Crystal  Functional  Grain-boundary segregation free energy ΔG$_{seg}$ [eV]
H solute in Rh at 650 K  ML-DFT (r2SCAN)  -0.38
La in Ni at 400 K  ML-DFT (r2SCAN)  -2.19
F solute in Co at 850 K  ML-DFT (r2SCAN)  -1.25
Ti in Cu at 700 K  ML-DFT (r2SCAN)  -0.43
La solute in Pt at 800 K  ML-DFT (r2SCAN)  -1.36
Cr solute in Mo at 500 K  ML-DFT (r2SCAN)  -0.43
Ru solute in Ti at 800 K  ML-DFT (r2SCAN)  -0.53
N solute in Ir at 400 K  ML-DFT (r2SCAN)  -1.25